Approximate values from a learned model for possibly hypothetical materials.

Pm-3m Ca3SnO(100) deposited on P63mc BeO(10-10); ML-r2SCAN+rVV10 (remark: this method failed a lab check); separation work: 0.93 J/m^2